Neural-network predictions for real and hypothetical materials.

C14H18CdO12S2 (space group P-1, triclinic) by ML-r²SCAN+rVV10 shifted to the HSE06 gap => direct optical absorption onset E_onset at 1 μm⁻¹ 3.95 eV
La2H2Br3Cl (space group P3m1, trigonal) by ML-r²SCAN+rVV10 shifted to the HSE06 gap => direct optical absorption onset E_onset at 1 μm⁻¹ 5.05 eV
BiTl2BI6 (space group P1, triclinic) by ML-r²SCAN+rVV10 shifted to the HSE06 gap => direct optical absorption onset E_onset at 1 μm⁻¹ 2.81 eV
WAgNbCsO7F3 (space group Imm2, orthorhombic) by ML-r²SCAN+rVV10 shifted to the HSE06 gap => direct optical absorption onset E_onset at 1 μm⁻¹ 3.76 eV
Ag2GeO2F2 (space group C2/m) by ML-r²SCAN shifted to the HSE06 gap => direct optical absorption onset E_onset at 1 μm⁻¹ 2.79 eV
BaZrV2O8 (space group P-3m1) by ML-r²SCAN shifted to the HSE06 gap+SOC => direct optical absorption onset E_onset at 1 μm⁻¹ 4.54 eV
zinc diselenide (ZnSe2) (space group Pa-3, cubic) by ML-r²SCAN+rVV10 shifted to the HSE06 gap => direct optical absorption onset E_onset at 1 μm⁻¹ 2.11 eV
MgSr2TeO6 (space group C2/m, monoclinic) by ML-r²SCAN shifted to the HSE06 gap => direct optical absorption onset E_onset at 1 μm⁻¹ 5.26 eV
ReNb2NaF17 (space group I4/mmm, tetragonal) by ML-r²SCAN+rVV10 shifted to the HSE06 gap => direct optical absorption onset E_onset at 1 μm⁻¹ 3.85 eV
InV(PO4)2 (space group C2/m) by ML-r²SCAN+U shifted to the HSE06 gap => direct optical absorption onset E_onset at 1 μm⁻¹ 4.08 eV
cesium bismuth bromide perovskite by ML-r²SCAN+rVV10 shifted to the HSE06 gap => direct optical absorption onset E_onset at 1 μm⁻¹ 3.30 eV
GdLuAs2O8 (space group I-4m2, tetragonal) by ML-r²SCAN shifted to the HSE06 gap => direct optical absorption onset E_onset at 1 μm⁻¹ 6.24 eV